ML-r²SCAN gives LaNi2Rh in R-3m an enthalpy of formation of -0.36 eV/atom.

ML-r²SCAN gives amorphous As56Zn24Se20 (remark: a learned potential made the glass) a total dielectric constant (electronic + ionic) of 15.0.

ML-r2SCAN+rVV10 predicts that non-crystalline In2O3–SiO2–MgO (60 mol% In2O3, 27.2 mol% SiO2, 12.8 mol% MgO) (remark: a learned potential made the glass) has a ρ of 5.94 g/cc.

ML-GGA-PBEsol predicts that the (110) surface of V3N2 in Pmn21 has a surface energy of 2.86 J/m2.

ML-r2SCAN+rVV10 with HSE06 band edges gives the MnF2 (101)/SnNb2O6 (100) heterointerface a valence-band edge of MnF2 above that of SnNb2O6 of -1.12 eV.

ML-r²SCAN gives Mn3Al4 in I-43m a plasma frequency of 2.15 eV.

ML-r2SCAN on a learned potential's paths gives Ga migration by the vacancy mechanism in Ga2O3 in Ia-3 (charge: 3, path: the easiest) a migration barrier of 1.47 eV.

ML-r²SCAN gives a dilute Nb solute in Hf in P6/mmm a heat of solution ΔH_sol from the pure element of 0.62 eV.

ML-r2SCAN+rVV10 gives monolayer α-In2Se3 (octahedral In down) on Nb(100) a work of separation without relaxation of 6.03 J/m2.

ML-r2SCAN+rVV10 gives KAs (001) with a MgO (100) overlayer (remark: this method failed a lab check) an ideal work of separation of 0.25 J/m2.

ML-r2SCAN+rVV10 gives amorphous Hf55Ga45 oxide (remark: a learned potential made the glass) a Young modulus of 132 GPa.

ML-r²SCAN predicts that monoclinic SrNaBO3 in P21/c (evaluated at temperature T = 300 K) has a phonon thermal conductivity of the isotopically pure crystal of 2.21 W/(m K).

an ML model of a learned potential predicts that amorphous Si69Sr21Ti10 oxide has a ρ of 2.82 g/cc.

an ML model of a dielectric-dependent hybrid+SOC gives the BiAl0.25Sc0.75O3/CaSnO3 heterojunction on Ba0.5Sr0.5TiO3(001) (remark: this method failed a lab check) a conduction-band edge of CaSnO3 above that of BiAl0.25Sc0.75O3 of -0.05 eV.

ML-r2SCAN+U predicts that the (011) surface of HgCrP2O7 in P21/c (from the bulk band edges) has an E_vac − E_VBM of 5.89 eV.

ML-r²SCAN gives the (100) surface of Sc4MgIn3 in I4/mmm a surface energy of 1.17 J/m2.

ML-r2SCAN+rVV10 gives Rh(001) on TaN(10−10) (tungsten carbide structure) (remark: this method failed a lab check) an ideal work of separation of 3.29 J/m2.

ML-r²SCAN predicts that the La–B exchange defect in orthorhombic LaCa3B24 in Cmmm (charge: 0) has a total energy change on exchanging the positions of two nearby atoms of 8.57 eV.

ML-r²SCAN predicts that TmAgGe in P63mc has a resistivity ρ at 300 K of 41.1 uOhm cm.

ML-r2SCAN+rVV10 gives NiAl(110) on MoO2(100) (tugarinovite structure) (remark: this method failed a lab check) an ideal work of separation of 1.62 J/m2.

ML-r²SCAN predicts that orthorhombic Mn2GeB2 in Cmmm has an estimated VBM–CBM gap of 0.00 eV.

an ML model of a learned potential gives non-crystalline S52As34Si14 a ρ of 2.60 g/cc.

ML-r2SCAN with HSE06's shift gives amorphous Y41La31Zr28 oxynitride with 12% N (remark: a learned potential made the glass; this method failed a lab check) an estimated Tauc gap energy ET of 3.76 eV.

ML-r2SCAN+rVV10 gives the (101) face of tetragonal CaF2 in P42/mnm (from the bulk band edges) an E_vac − E_VBM of 8.52 eV.